Surrogate-model predictions

Task: estimate the estimated HSE06 result for the Pd–O complex (Pd_{Si}–O_{i}) in 4H-SiC.
Answer: binding energy ((Pd_{Si}–O_{i})^• formed from Pd_{Si}^× + O_{i}^•, > 0 is attractive) 1.05 eV

Q: What does ML-r2SCAN give for Si migration by the vacancy mechanism in Al2O3 in C2/m (θ-phase, on O's site, paired with a vacancy of O, charge 0)?
A: The migration barrier is 3.29 eV.

Q: What does ML-HSE06 give for the Be–Br complex (Be_{Ga}–Br_{O}) in beta-Ga2O3?
A: The binding energy ((Be_{Ga}–Br_{O})^• formed from Be_{Ga}^× + Br_{O}^•, > 0 is attractive) is 0.86 eV.

Q: What does ML-HSE06 give for the Ag–Mn complex (Ag_{Si}–Mn_{Si}) in c-Si?
A: The binding energy ((Ag_{Si}–Mn_{Si})′ formed from Ag_{Si}′ + Mn_{Si}^×, > 0 is attractive) is 1.45 eV.

Task: estimate the ML-HSE06 result for the As–vacancy complex (As_{Al}–V_{Al}) in wurtzite AlN in P63mc.
Answer: binding energy (E_F at the CBM, > 0 is attractive) -0.63 eV

Task: estimate the estimated HSE06 result for the Fe–Lu complex (Fe_{Hf}–Lu_{Hf}) in monoclinic HfO2 in P21/c (remark: shallow levels aren't counted).
Answer: (2+/+) CTL above the VBM 0.07 eV

Task: estimate the ML-HSE06 result for the Al–Cl complex (Al_{B}–Cl_{i}) in h-BN in P63/mmc.
Answer: binding energy (neutral defects, > 0 is attractive) 0.92 eV

Task: estimate the ML-HSE06 result for a Bi-vacancy complex (Bi_{C}–V_{C}) in diamond (C) (remark: shallow levels aren't counted).
Answer: (-/2-) CTL below the CBM 0.31 eV

Task: estimate the estimated HSE06 result for vacancy-assisted diffusion of substitutional Br on O sites in In2O3 in Ia-3 (bixbyite, +3 charge state).
Answer: migration barrier 2.18 eV

Task: estimate the surrogate HSE06 result for the F–Na complex (F_{i}–Na_{i}) in quartz (SiO2) in P3221.
Answer: binding energy ((F_{i}–Na_{i})^• formed from F_{i}^× + Na_{i}^•, > 0 is attractive) 0.25 eV